Rh2O3(II)-type aluminium oxide, Br_O center, in the growth regime where the defect forms most readily; ML-r²SCAN with HSE06 band edges (remark: further charges may be stable); formation energy with Fermi level in mid gap: 4.35 eV
Be4BPS4 [R3m], Al on Be's site; an ML model of the study of a defect (r²SCAN, against HSE06's band edges) (remark: further charges may be stable); defect's formation energy in mid-gap, under the growth that favours it: 0.70 eV
Bi1 In1 S2 Te1 [P2_1/m], P_S center, in the growth regime where the defect forms most readily; ML-r²SCAN+rVV10 with HSE06 band edges (remark: further charges may be stable); formation energy with Fermi level in mid gap: 0.75 eV
BeO (beryllia) [P6_3mc], Te_O center, in the growth regime where the defect forms most readily; ML-r²SCAN with HSE06 band edges (remark: further charges may be stable); formation energy with Fermi level in mid gap: 6.02 eV
Mg1 Se2 Zn1 [I-42d], As_Se center, in the growth regime where the defect forms most readily; ML-r²SCAN+rVV10 with HSE06 band edges (remark: further charges may be stable); formation energy with Fermi level in mid gap: 1.06 eV
CuGaO2 (copper(I) gallium oxide) [R-3m], P_O center, in the growth regime where the defect forms most readily; ML-r²SCAN with HSE06 band edges (remark: further charges may be stable); formation energy with Fermi level in mid gap: 6.23 eV
K1 O8 P2 Ta1 [P-3], Cl_O center, in the growth regime where the defect forms most readily; ML-r²SCAN with HSE06 band edges (remark: further charges may be stable); formation energy with Fermi level in mid gap: 0.31 eV
Cu2 S4 Te1 Zn1 [I-42m], Sb_Te center, in the growth regime where the defect forms most readily; ML-r²SCAN with HSE06 band edges (remark: further charges may be stable); formation energy with Fermi level in mid gap: 0.53 eV
KGe3As3 [Pnma], Na on K's site, in the growth that favours it most; ML-r²SCAN with HSE06 band edges (remark: further charges may be stable); formation energy with Fermi level in mid gap: 0.03 eV
N2 Se1 Zr2 [P6_3/mmc], Nb_Zr center, in the growth regime where the defect forms most readily; ML-r²SCAN with HSE06 band edges (remark: further charges may be stable); formation energy with Fermi level in mid gap: 0.11 eV
As4 Hg1 [P2_1/c], As_Hg center, in the growth regime where the defect forms most readily; ML-r²SCAN with HSE06 band edges (remark: further charges may be stable); formation energy with Fermi level in mid gap: 0.69 eV
BaHf5O11 [P21/c], interstitial O, in the growth that favours it most; ML-r²SCAN with HSE06 band edges (remark: further charges may be stable); formation energy with Fermi level in mid gap: 0.94 eV
CsPd2Te3 [R-3m], interstitial H; an ML model of the study of a defect (r²SCAN, against HSE06's band edges) (remark: further charges may be stable); defect's formation energy in mid-gap, under the growth that favours it: 1.43 eV
InAs (indium(III) arsenide) [F-43m], Mg_In center; an ML model of the study of a defect (r²SCAN+rVV10, against HSE06's band edges) (remark: further charges may be stable); defect's formation energy in mid-gap, under the growth that favours it: 0.59 eV
CaSe (calcium monoselenide) [Fm-3m], As_Se center, in the growth regime where the defect forms most readily; ML-r²SCAN+rVV10 with HSE06 band edges (remark: further charges may be stable); formation energy with Fermi level in mid gap: 0.58 eV
Ba2 C1 O4 [I4/mmm], H_i center, in the growth regime where the defect forms most readily; ML-r²SCAN with HSE06 band edges (remark: further charges may be stable); formation energy with Fermi level in mid gap: 1.31 eV